None of the values below was calculated or measured; each is a machine-learned estimate of what the named method would yield. Some random noise has been added.

System: Co(0001) deposited over 2.4e14 atoms/cm² of H on α-cristobalite-type SiO2(101) (remark: not checked against measurements); functional: ML-r2SCAN; work of separation after relaxation: 0.1 J/m².
Question: For TiN(001) in contact with Nb2O5(111) (B-type pentoxide structure) across an interface containing C at a dose of 9.9e14 cm^-2 (remark: not checked against measurements), what is the relaxed work of separation (impurity left on the energetically preferred surface) in ML-r2SCAN? Answer: 0.0 J/m².
For CuAu(101)/tetragonal zirconia-type HfO2(101) with S impurities at 1.0e15 cm⁻² between film and substrate (remark: not checked against measurements), the relaxed separation energy per unit area at the ML-r2SCAN level of theory is about 0.0 J/m2.
The value we adopt for the ML-r2SCAN work of adhesion (energy per area to part the interface into relaxed surfaces, leaving the impurity where the energy is lower) of a layer of Au(111) on a substrate of Mo-ended A15-type Mo3Si(001) with 5.6 atoms/nm² of F sandwiched between them (remark: not checked against measurements) is 0.7 J/m2.
This section concerns the interface between Mg(0001) and FeB-type TiB(101) containing P at a dose of 1.2e15 cm^-2 (remark: this method has passed no lab check, and failed one on pairs that react), whose film-substrate work of separation (including relaxation, with the impurity remaining on the surface where it is more stable) in ML-r2SCAN+rVV10 is 1.7 J/m².
The ML-r2SCAN+rVV10 number for the impurity-modified work of separation of the TiN(001)/TiSi2(001) (C49 structure) junction incorporating Ti at 11.6 atoms per nm² (remark: this method has passed no lab check, and failed one on pairs that react) is 4.0 J/m².
Turning to Ru(0001) bonded to α-cristobalite-type SiO2(101) with Al at 6.1 atoms per nm² in between (remark: this method failed a lab check: a work of adhesion's change between two substrates), the ML-r2SCAN+rVV10 relaxed separation work (lower of the values for leaving the impurity on the film or on the substrate) amounts to 0.3 J/m2.
Going by ML-r2SCAN, the work of separation (relaxed, with the impurity staying on whichever surface gives the lower energy) for the Au(111)/TiN(110) (rock salt structure) interface after the addition of 1.2e15 atoms/cm² of Al (remark: not checked against measurements) should be 2.8 J/m2.
